Output of a DFT surrogate for known or invented materials

ML-r2SCAN+rVV10 run on Cs₂SrU₂S₇ (space group No. 139), neutral S vacancy (V_S), S-rich conditions finished: formation energy = 2.2 eV
ML-r2SCAN+rVV10 run on BaPS₃ (space group No. 14), neutral Ba vacancy (V_Ba), Ba-rich conditions finished: formation energy = 8.7 eV
ML-r2SCAN+rVV10 run on Zn3S2Se (space group Cc), neutral Zn vacancy, Zn-rich finished: formation energy = 4.2 eV
ML-HSE06 run on Lu₂O₂(CO₃) (space group No. 15), neutral O vacancy (V_O), O-rich conditions finished: formation energy = 4.8 eV
ML-r2SCAN run on PtZrO₄ (space group No. 109), neutral O vacancy (V_O), O-rich conditions finished: formation energy = 2.8 eV
ML-r2SCAN+rVV10 run on In3S4 (space group R-3m), neutral In vacancy, In-rich finished: formation energy = 0.3 eV
ML-r2SCAN run on Sr₅AlSi₇ (space group No. 160), neutral Sr vacancy (V_Sr), Sr-rich conditions finished: formation energy = 2.3 eV
ML-r2SCAN+rVV10 run on CuSb₂C₃OF₁₄ (space group No. 2), neutral Cu vacancy (V_Cu), Cu-rich conditions finished: formation energy = 3.4 eV
ML-r2SCAN run on Sr₃LaRh₂Mo₂S₁₂ (space group No. 6), neutral S vacancy (V_S), S-rich conditions finished: formation energy = 1.5 eV
ML-r2SCAN run on CaLa2In2Au (space group P21), neutral Au vacancy, Au-rich finished: formation energy = 2.2 eV
ML-r2SCAN run on CaAl₂SiN₄ (space group No. 152), neutral Ca vacancy (V_Ca), Ca-rich conditions finished: formation energy = 6.9 eV
ML-r2SCAN+rVV10 run on Zn₅O₄S (space group No. 82), neutral Zn vacancy (V_Zn), Zn-rich conditions finished: formation energy = 5.1 eV